Crystal, Functional, Remark, Ec(second layer) - Ec(first layer) [eV]
"β-Ga2O3/β-(Al0.75Ga0.25)2O3 heterojunction, pseudomorphic on β-Ga2O3(−201)", an ML model of a dielectric-dependent hybrid + spin-orbit coupling, this method failed a lab check, 1.21
"PbHf0.75Ti0.25O3/PbZrO3 heterojunction, pseudomorphic on LaSc0.75In0.25O3(001)", an ML model of a dielectric-dependent hybrid + spin-orbit coupling, this method failed a lab check, 0.18